# Approximate values from a learned model for possibly hypothetical materials

| Formula | Method | Valence offset (film less substrate) [eV] |
|---|---|---|
| monoclinic As2Te3(001)/orthorhombic SiSe2(010) heterointerface | ML-r2SCAN+rVV10 with HSE06 band edges | 1.57 |
| monoclinic Ta2O5(110)/tetragonal CuInS2(110) heterointerface | ML-r2SCAN+rVV10 with HSE06 band edges | -2.53 |